Crystal & Theory & Remark & EWF [eV] \\
\hline
crystalline W3MoC4 on an a-Al2O3 substrate, with 2 O/nm² at the interface & ML-r2SCAN & a learned potential made the glass; this method failed a lab check & 4.99 \\